Estimates, from a fitted model

ML-estimated C12 [GPa]
NiCF3 45.5
Te0.9Hf0.1 12.0
Pt0.3Rh0.7 (Fm-3m, cubic) 206
YCu2B2N 107
Li1.92K0.08O2 49.8
Ni22S 144
Fe2Ge 118
CaBr0.05I0.95F 18.0
F2 3.57
Tl3O 29.1
Ca0.75Eu0.25 14.3
Sr3CdGe2 18.6
YbGa3 31.5
Er0.0282Fe0.9118O 123
In3Sn7 41.0
Y2Ta3Fe (Fd-3m) 75
Sr(HO)2 29.1
Bi0.1Na0.9 8.3
O8P2RbSb 29.0
YbCo 39.8
Ga0.9B0.1VO4 53
PrZr2Zn4 58
La1.89Sr0.11CuO4 90
Pm1.94B0.06O3 107